ML-r2SCAN predicts that monoclinic Hf₈Si₃Au(120) surface (P2/m, No. 10) has a workfunction of 3.94 eV.

ML-r²SCAN+rVV10 predicts that monolayer ZrS3 on Cu(100) has a work per unit area to rigidly separate the interface of 2.07 J/m2.

ML-r²SCAN with HSE06's shift predicts that amorphous Sb26Ge9Te65 (remark: a learned potential made the glass; this method failed a lab check) has an estimated Tauc band gap of 0.60 eV.

ML-r²SCAN+rVV10 gives Zr₀.₇₅Hf₀.₂₅O₁.₅₆N₀.₃ glass (remark: a learned potential made the glass) a mass density of 6.60 g/cm³.